Estimates from a network trained on simulations:

crystal; space group; method; hyperbolic window width [eV]
Cd5Au2Mg2; #2; ML-r2SCAN; 0.000
Ba2MgGa3Sn4; #25; ML-r2SCAN; 0.329